Approximate values: calculated results with some random noise added.

For C_i in the a-Ti<sub>0.50</sub>Si<sub>0.50</sub> layer of a contact to Si (site 3, coordination 1 Ti + 3 Si, sample 1), the shift of the electron barrier expected from approximate r²SCAN (Ansatz, unrelaxed, k points: 2) is 0.1 eV.
Based on approximate r²SCAN (VASP, relaxed, k points: 4, spin orbit: False), the shift of the electron barrier for the In-doped a-Ti<sub>0.50</sub>Si<sub>0.50</sub>/Si contact (sample 3, dopant on Si site 4 in plane 4, with 4 Si neighbors) is estimated at 0.57 eV.
The approximate HSE06+SOC prediction for the shift of the electron barrier of Sn for Si in plane 5 (site 3, with 4 Si as neighbours) at a contact of amorphous Ni0.50Si0.50 on Si, sample 4 is about -0.08 eV.
The approximate r²SCAN (VASP, relaxed) shift of the electron barrier for Sn substituting for Ge in the amorphous layer at the Ti<sub>0.33</sub>(Si,Ge)0.67/Si<sub>0.5</sub>Ge<sub>0.5</sub> interface (site 4, coordinated by 2 Ti, 3 Ge and 1 Si, sample 4) is 0.1 eV.
Going by approximate r²SCAN (VASP, relaxed), the shift of the electron barrier for the arsenic impurity occupying germanium site 1 in plane 2, surrounded by 2 Ge and 2 Si, at an amorphous Ti<sub>0.50</sub>(Si,Ge)0.50 contact on Si<sub>0.5</sub>Ge<sub>0.5</sub> (sample 2) should be -0.1 eV.
Applied to the In-for-Si substitution in layer 3 of wide a-Ti<sub>0.50</sub>(Si,Ge)0.50/Si<sub>0.5</sub>Ge<sub>0.5</sub> interface sample 1 (site 1, NN: 2 Ge + 2 Si), approximate r²SCAN (VASP, relaxed, force limit: 0.01, spin orbit: False) gives the shift of the electron barrier as about 0.19 eV.
In the case of Sb for Si in plane 4 (site 1, with 4 Si as neighbours) at a contact of amorphous Ti0.50Si0.50 on Si, sample 11, the shift of the electron barrier from approximate r²SCAN (VASP, relaxed) is -0.5 eV.
The approximate HSE06+SOC data give the shift of the electron barrier for Al for Si in plane 3 (site 1, with 3 Ge and 1 Si as neighbours) at a contact of amorphous Ti0.50(Si,Ge)0.50 on Si0.5Ge0.5, sample 4 as 0.44 eV.
The predicted shift of the electron barrier for C_Ge at the a-Ti<sub>0.50</sub>(Si,Ge)0.50/Si<sub>0.5</sub>Ge<sub>0.5</sub> contact (plane 2, site 5, 3 Ge + 1 Si neighbours, wide sample 9), using approximate HSE06+SOC, is 0.1 eV.
Based on approximate r²SCAN (VASP, unrelaxed, k points: 4, spin orbit: False), the shift of the electron barrier for the indium impurity occupying germanium site 3 in plane 5, surrounded by 2 Ge and 2 Si, at an amorphous Ti<sub>0.50</sub>(Si,Ge)0.50 contact on Si<sub>0.5</sub>Ge<sub>0.5</sub> (sample 10) is estimated at about 0.77 eV.
The short answer is that the approximate r²SCAN (VASP, relaxed) shift of the electron barrier for Sn_Si in the film at the a-Ti<sub>0.50</sub>Si<sub>0.50</sub>/Si interface (sample 3, site 4, neighbors: 7 Ti, 3 Si) is 0.1 eV.
At the approximate r²SCAN (VASP, relaxed) level, the shift of the electron barrier for Se for Si in plane 1 (site 3, with 4 Ti, 1 Ge and 1 Si as neighbours) at a contact of amorphous Ti0.50(Si,Ge)0.50 on Si0.5Ge0.5, sample 10 is -0.1 eV.
Approximate r²SCAN (Ansatz, on VASP's structure, k points: 4, spin orbit: False) puts the shift of the electron barrier for the In-doped a-Ti<sub>0.33</sub>Si<sub>0.67</sub>/Si contact (sample 2, dopant on Si site 1 in plane 3, with 4 Si neighbors) at 0.1 eV.
